Formula; Method; ΦBn [eV]
zirconium (0001)/quartz-type germanium dioxide (0001) stack; ML-r2SCAN+rVV10 with HSE06 band edges; 0.9